Approximate values from a learned model:

When tetragonal CaCoNiGe₂ (No. 119) is calculated with ML-r2SCAN meta-GGA, the cohesive energy per atom is 4.3 eV atom⁻¹.
When FePt3Zn4 (P4/mmm) is calculated with ML-r2SCAN meta-GGA, the ρ is 14 g/cc.
We ran ML-r2SCAN meta-GGA on rhombohedral Y(HCO₂)₃ (No. 160) and found that its speed of sound (transverse waves) is 3.6 km/s.
When trigonal BaSnN₂ (No. 149) is calculated with ML-HSE06 hybrid DFT, the optical birefringence is 0.07.
When cubic Mg₆PbO₈ (No. 225) is calculated with ML-r2SCAN+rVV10, the magnetization M is 0.00 μB/atom.
When half-Heusler yttrium platinum antimonide (110)/trirutile magnesium bismuthate (110) is calculated with ML-r2SCAN+rVV10 with HSE06 band edges, the conduction band offset E_c(YPtSb) − E_c(Bi₂MgO₆) is 1.6 eV.
We ran ML-r2SCAN shifted to the HSE06 gap + SOC on trigonal TlAgTeI₆ (No. 149) and found that its estimated blueshift of the absorption onset from the bandgap is 0.15 eV.
When trigonal CaAlAtO₆(0001) surface (No. 163) is calculated with ML-r2SCAN meta-GGA, the estimated surface electronic gap is 1.5 eV.
When Mo21Ir7Pd5Rh4 (Pcca) is calculated with ML-r2SCAN meta-GGA, the 450 nm reflectance is 64 %.
When orthorhombic CsTlGeF₆ (No. 52) is calculated with ML-r2SCAN+rVV10 shifted to the HSE06 gap, the n_∞ is 1.56.
When monoclinic MnGa₂AlTe₆ (No. 15) is calculated with ML-r2SCAN meta-GGA, the vibrational contribution to the free energy at 50 K is 22 meV per atom.
We ran ML-r2SCAN meta-GGA on tetragonal CeRh₂Be₂C (No. 139) and found that its T_lum (film thickness 10 nm) is 21 %.